Estimates, from a fitted model

For each compound: ML-estimated highest zone-centre phonon frequency [cm⁻¹]; ML-estimated microhardness [gigapascals]; ML-estimated bulk modulus K [GPa]; ML-estimated thermal conductivity [W/m·K]
CaSnF4 = 475, 1.90, 35.7, 1.33
Nb2Pb4O9 = 831, 2.69, 41.5, 1.31
NaCr0.5In0.5Se2 = 260, 1.85, 42.7, 1.09
K3WO8 = 908, 1.59, 32.4, 1.24
RbYO2 = 472, 4.28, 86, 4.14
BaLi2ReH11 = 1865, 2.00, 26.2, 1.80
Cd3TlSb2Cl3 = 216, 1.10, 30.0, 0.76
Hf0.6Co0.4O2 = 783, 11.5, 187, 4.98
TlTa3O8 = 921, 7.3, 154, 2.12
Ca2KIO6 = 718, 3.52, 79, 2.24
Dy2V4P2O13 = 1002, 10.6, 137, 3.88
Ba3SrAs2O9 = 840, 3.61, 75, 1.82
Ba7Al5Si3H17 = 1357, 3.69, 33.9, 1.76
NdSc4Al3O12 = 791, 13.6, 196, 3.70
Mn0.6Fe0.4CO3 = 1446, 3.12, 110, 3.62
KSe2 (I4/mmm, tetragonal) = 259, 0.86, 15.9, 0.91